Machine-learning estimates, not calculations

ML-r²SCAN+rVV10 run on tetragonal CuAl₂ (101) grown on tetragonal Nb₃Si₂ (110) finished: work of separation = 3.8 J m⁻²
ML-r²SCAN+rVV10 run on ε-GaSe (0001) grown on orthorhombic YF₃ (101) finished: work of separation = 0.3 J m⁻²
ML-r²SCAN+rVV10 run on P63/mmc NiAs(10-10) on F-43m GaSb(110) (remark: this method failed a lab check: work of separation) finished: work of separation = 0.8 J m⁻²
ML-r²SCAN+rVV10 run on Ti-terminated 312 MAX-structured Ti₃SiC₂ (0001) covered by Pd (111) (remark: this method has passed no lab check, and failed one on pairs that react) finished: work of separation = 5.6 J m⁻²
ML-r²SCAN+rVV10 run on monoclinic NbTe₂ (20-1) grown on tetragonal TiSb₂ (112) finished: work of separation = 0.7 J m⁻²
ML-r²SCAN+rVV10 run on cubic HfN (100) grown on monoclinic Sc₂Si₂O₇ (110) (remark: this method failed a lab check: work of separation) finished: work of separation = 1.9 J m⁻²
ML-r²SCAN+rVV10 run on tetragonal TiGa₃ (112) grown on B2 TbZn (110) finished: work of separation = 2.5 J m⁻²
ML-r²SCAN+rVV10 run on P63/mmc PtSb(10-10) on Fm-3m ZrN(100) finished: work of separation = 1.4 J m⁻²